Every entry in this file is a machine-learned estimate of what the listed functional would return, not a calculated or measured result. Some random noise has been added.

The surrogate r2SCAN+rVV10 number for the work of separation of a film of Pt(001) on matlockite-type BiOCl(001) with 2.6e14 chlorine atoms per square centimetre at the interface (remark: this method failed a lab check: a work of adhesion's change between two substrates) is 0.4 J/m2.
For the relaxed work of adhesion of Bi(0001)/ZrO2(001) (baddeleyite type) with 7.5e14 atoms/cm² of carbon between film and substrate (remark: this method failed a lab check: a work of adhesion's change between two substrates), surrogate r2SCAN+rVV10 yields 0.4 J/m2.
Based on surrogate r2SCAN+rVV10, the relaxed separation work (lower of the values for leaving the impurity on the film or on the substrate) for CuAu(101) on monoclinic tungsten trioxide-type WO3(001) with fluorine at an areal density of 6.5 nm^-2 between them (remark: this method failed a lab check: a work of adhesion's change between two substrates) is estimated at 0.9 J/m2.
Evaluating the work of separation (relaxed separated slabs minus the joined interface, per unit area, with the impurity on its preferred side) for X1 oxyorthosilicate-type La2SiO5(-101) covered first with an amount of magnesium equivalent to 0.43 ML and then with In(101) (remark: this method failed a lab check: a work of adhesion's change between two substrates) with surrogate r2SCAN+rVV10 gives about 1.0 J/m2.
The relaxed film-substrate work of separation for an overlayer of Bi(0001) on matlockite-type BiOCl(001) with 12.4 oxygen atoms per square nanometre at the buried interface (remark: this method failed a lab check: a work of adhesion's change between two substrates), according to surrogate r2SCAN+rVV10, is 0.4 J/m2.
Q: What is the surrogate DFT (r2SCAN) separation energy per unit area (after relaxation, impurity kept on the side that minimizes the energy) for Al(111)/Nb-terminated aluminium diboride-type NbB2(0001) with 1/3 ML of chromium between film and substrate (remark: not checked against measurements)? A: 3.73 J/m2.
We report the surrogate DFT (r2SCAN) relaxed work of separation (cost per unit area of detaching the film, with the impurity on the more favourable face) for Au(001) on bixbyite-type Sc2O3(110) with hydrogen at a coverage of 1/2 ML where the two meet (remark: not checked against measurements) as 0.77 J/m2.
The surrogate r2SCAN+rVV10 prediction for the work of separation (relaxed, with the impurity staying on whichever surface gives the lower energy) of the interface between Au(001) and GeO2(100) (rutile type) containing sulfur at 2/3 monolayer coverage (remark: this method failed a lab check: a work of adhesion's change between two substrates) is about 0.5 J/m2.
As for the Ag(111)/SiO2(001) (α-cristobalite type) boundary decorated with sulfur impurities at 2.8e14 cm⁻² (remark: this method failed a lab check: a work of adhesion's change between two substrates), the relaxed separation energy per unit area with surrogate r2SCAN+rVV10 comes out at 1.8 J/m2.
For the relaxed separation work (lower of the values for leaving the impurity on the film or on the substrate) for Au(111) on Pd-terminated delafossite-type PdCoO2(0001) with 1.3e15 atoms/cm² of hydrogen between them (remark: not checked against measurements), the surrogate DFT (r2SCAN) value is 1.5 J/m2.
Our surrogate DFT (r2SCAN) estimate of the work of separation after relaxation for AgMg(110) on fluorite-type CoSi2(111) with oxygen at a coverage of 0.62 ML where the two meet (remark: not checked against measurements) is 1.83 J/m2.
The relaxed film-substrate work of separation that surrogate r2SCAN+rVV10 assigns to an interface holding 8.2e14 atoms/cm² of oxygen between Ag(001) and tugarinovite-type WO2(111) (remark: this method has passed no lab check, and failed one on pairs that react) is 0.67 J/m2.
We report the surrogate DFT (r2SCAN) relaxed separation energy per unit area for an interface holding 6.8 atoms/nm² of titanium between Cu(001) and HfO2(110) (polar orthorhombic hafnia type) (remark: not checked against measurements) as 2.6 J/m2.
The surrogate DFT (r2SCAN) result for the separation energy per unit area (after relaxation, impurity kept on the side that minimizes the energy) of the Rh(111)/rutile-type IrO2(110) interface after the addition of a sheet density of 6.7e14 hydrogen atoms per cm² (remark: not checked against measurements) is about 0.99 J/m2.
Here the relaxed interfacial work of separation for an interface holding nitrogen at 4.1 atoms per nm² between Co(0001) and Sn-terminated orthorhombic perovskite-type SrSnO3(010) (remark: this method failed a lab check: a work of adhesion's change between two substrates) is given by surrogate r2SCAN+rVV10 as about 1.2 J/m2.
Applied to a film of Ti(0001) on rock salt-type HfC(001) with chlorine at 8.4 atoms per nm² at the interface (remark: not checked against measurements), surrogate DFT (r2SCAN) gives the relaxed film-substrate work of separation as 0.2 J/m2.
Turning to the NiAl(110)-on-rock salt-type ZrC(001) interface carrying 1/3 ML of boron (remark: not checked against measurements), the surrogate DFT (r2SCAN) relaxed separation work (lower of the values for leaving the impurity on the film or on the substrate) amounts to 3.29 J/m2.
Based on surrogate r2SCAN+rVV10, the work of separation (relaxed, with the impurity staying on whichever surface gives the lower energy) for the Nb(110)/Zr-terminated orthorhombic perovskite-type CaZrO3(010) boundary decorated with 13.3 hydrogen atoms per square nanometre (remark: this method failed a lab check: a work of adhesion's change between two substrates) is estimated at about 1.2 J/m2.
